Properties predicted by machine learning for possibly hypothetical materials:

Ti in P6_3/mmc, dilute Ag solute by ML-r2SCAN meta-GGA → impurity solution energy relative to its pure element 0.43 eV
interface of Zn0.3125Mg0.6875S0.0625Te0.9375 with Cd0.25Mg0.75Te grown on CdTe(001) by ML-HSE06 + spin-orbit coupling (remark: this method failed a lab check) → valence-band offset (Zn0.3125Mg0.6875S0.0625Te0.9375 minus Cd0.25Mg0.75Te) 0.13 eV
Mn3P in I-4, neutral Mn vacancy defect, manganese-rich environment by ML-r2SCAN meta-GGA → E_f 0.89 eV
Na2S(111) [Fm-3m] grown on GaAs(110) [F-43m], fit 2 by ML-r2SCAN+rVV10 with HSE06 band edges → valence-band offset (Na2S minus GaAs) -0.18 eV